Estimates for ideal, clean interfaces

Fd-3m LuRh2(110) on F-43m GaSb(110) by surrogate r2SCAN+rVV10 (remark: this method failed a lab check: work of separation) => ideal work of separation 2.63 J m⁻²
GeTe(11-20) [R3m] covered by Cr3C(001) [Pnma] by surrogate r2SCAN+rVV10 (remark: this method failed a lab check: work of separation) => ideal work of separation 2.82 J m⁻²
LaGaO3(100) [Pnma] covered by Cr3Si(110) [Pm-3n] by surrogate r2SCAN+rVV10 (remark: this method failed a lab check: work of separation) => ideal work of separation 2.61 J m⁻²
NaInSe2(11-20) [R-3m] covered by Tc(0001) [P63/mmc] by surrogate r2SCAN+rVV10 (remark: this method failed a lab check: work of separation) => ideal work of separation 1.98 J m⁻²